Approximate values from a learned model for materials that may not exist (not simulated directly).

ML-DFT (r2SCAN) run on Y2Mo2Ge2C (C2/m) finished: daylight through a 10 nm film = 23.9 %
ML-DFT (r2SCAN) run on Lu2Al3Si2 (C2/m, #12) finished: interband ε2 (5 eV) = 8.7
ML-r2SCAN, against HSE06's band edges run on Al2SiO5 (Pnnm), interstitial Ag finished: defect's deepest level, from the nearer band edge = 1.73 eV
ML-DFT (r2SCAN) run on V4Ga12PdPt3 (C2/m) finished: elastic constant (C13) = 83 GPa
ML-DFT (r2SCAN) run on Na2Ca8O9 (P-3m1) finished: Young's modulus = 163 GPa
ML-DFT (r2SCAN) run on Y3Mg3Cu2Ag (P-62m) (remark: probably metallic, and in good metals electrons carry most of the heat) finished: minimum lattice thermal conductivity = 0.611 W/(m K)
ML-r2SCAN+rVV10 run on Gd10Zn3Cd2Bi20 (Ama2, #40) finished: daylight through a 10 nm film = 19.5 %
ML-r2SCAN+rVV10 run on USnTe2S2 (P2/m, #10) finished: cohesive energy = 4.30 eV/atom